Surrogate-model predictions

Ba₃P₄(100) (Fdd2) deposited on SnS₂(0001) (P-3m1) by surrogate r2SCAN+rVV10 → work of separation per unit area 0.6 J m-2
Ni(111)/Ti-terminated Ti₂AlC(0001) interface by surrogate r2SCAN+rVV10 (remark: this method has passed no lab check, and failed one on pairs that react) → interface separation energy 5.3 J m-2
Ti₃AlC₂(0001) (P6₃/mmc) deposited on BN(100) (F-43m) by surrogate r2SCAN+rVV10 (remark: this method failed a lab check: work of separation) → work of separation per unit area 5.1 J m-2
Tl(0001)/Pt-terminated PtCoO₂(0001) interface by surrogate r2SCAN+rVV10 (remark: this method has passed no lab check, and failed one on pairs that react) → interface separation energy 3.2 J m-2